Calculated results with some random noise added

## monoclinic HfO2 (P21/c), In on Hf's site next to Si on Hf's site
approximate HSE06 hybrid DFT results
remark: the host may rearrange around In_Hf–Si_Hf(+2); the host may rearrange around In_Hf(+1)
binding energy (positive if they attract) (Fermi level at the host's own trapped hole's level): 0.67 eV

## β-Ga2O3 (C2/m, No. 12), O_i–O_i
approximate HSE06 hybrid DFT results
binding energy (positive if they attract) (O_i(-2) + O_i(0) → O_i–O_i(-2)): 0.97 eV

## cubic In2O3, Ga_In–H_i
approximate HSE06 hybrid DFT results
binding energy (positive if they attract) (between neutral defects): 0.18 eV

## 4H-SiC (P63mc), N on C's site next to O on C's site
approximate HSE06 hybrid DFT results
binding energy (positive if they attract) (N_C(+1) + O_C(+2) → N_C–O_C(+3)): -0.92 eV

## diamond cubic Si (Fd-3m), Zn on Si's site next to interstitial Ni
approximate HSE06 hybrid DFT results
binding energy (positive if they attract) (Zn_Si(0) + Ni_i(0) → Zn_Si–Ni_i(0)): 0.99 eV

## rhombohedral LaAlO3 (R-3c), Mg on Al's site next to interstitial H
approximate HSE06 hybrid DFT results
binding energy (positive if they attract) (Fermi level at mid-gap): 0.59 eV

## wurtzite GaN (P63mc, No. 186), Sn_Ga–V_Ga
approximate HSE06 hybrid DFT results
binding energy (positive if they attract) (between neutral defects): 2.43 eV